{"formula": "amorphous SiCNH (atomic ratio Si:C:N:H = 15:50:21:14, ρ = 2.214 g/cm³)", "xc": "ML-r2SCAN+rVV10", "remark": "a learned potential made the glass", "formation energy per atom (E_form) [eV atom⁻¹]": -0.07}
{"formula": "1L-WSi2N4 on a NbN (100) electrode", "xc": "ML-r2SCAN+rVV10", "rigid work of separation [J m-2]": 0.57}
{"formula": "RbSmO2 (10-14) [R-3m] with a ZrO2 (100) [P4_2/nmc] overlayer", "xc": "ML-r2SCAN+rVV10", "remark": "this method failed a lab check", "work of separation [J m-2]": 1.61}
{"formula": "tetragonal Mn8AlSi7N16", "sg": "P-4", "xc": "ML-r²SCAN", "shear modulus G [GPa]": 95}